ML-r2SCAN+U predicts that Li<sub>5</sub>PuO<sub>6</sub> in C2/m has an effective hole mass of 2.68 m₀.
ML-r2SCAN+rVV10 gives Ba<sub>2</sub>HgSbAs in Cmc2<sub>1</sub> an effective hole mass of 0.35 m₀.
ML-r2SCAN+U+rVV10 gives K2MnBr6 in P21/c an effective hole mass of 2.32 m₀.
ML-r2SCAN+rVV10 predicts that Nb<sub>3</sub>Ir<sub>2</sub>Br<sub>4</sub>F<sub>11</sub> in C2/m has an effective hole mass of 5.0 m₀.
ML-r2SCAN+rVV10 gives K<sub>3</sub>TlS<sub>3</sub> in C2/m an effective hole mass of 4.1 m₀.
ML-r2SCAN+U predicts that CaNiC<sub>2</sub>O<sub>6</sub> in C2/c has an effective hole mass of 4.6 m₀.
ML-r2SCAN+U+rVV10 predicts that KTiCaCl<sub>6</sub> in C2/c has an effective hole mass of 17.6 m₀.
ML-r2SCAN gives CaTbAgS3 in Fm-3m an effective hole mass of 0.82 m₀.
ML-r2SCAN+rVV10 predicts that Y<sub>3</sub>Pd<sub>3</sub>Sb<sub>4</sub> in I-43d has an effective hole mass of 1.57 m₀.
ML-r2SCAN predicts that BaAlGe<sub>4</sub>O<sub>3</sub>N<sub>5</sub> in Cmc2<sub>1</sub> has an effective hole mass of 3.6 m₀.
ML-r2SCAN gives Sr<sub>2</sub>InRuO<sub>6</sub> in Cm an effective hole mass of 3.8 m₀.
ML-r2SCAN predicts that CsAg2GaF6 in R-3 has an effective hole mass of 24.6 m₀.
ML-r2SCAN gives SrMnRuO<sub>5</sub> in C2 an effective hole mass of 2.75 m₀.
ML-r2SCAN gives Rb<sub>4</sub>TeO<sub>5</sub> in I4/m an effective hole mass of 9.6 m₀.
ML-r2SCAN gives SrSiP<sub>5</sub> in Cc an effective hole mass of 1.21 m₀.
ML-r2SCAN+rVV10 gives Na6OCl4 in P312 an effective hole mass of 16.4 m₀.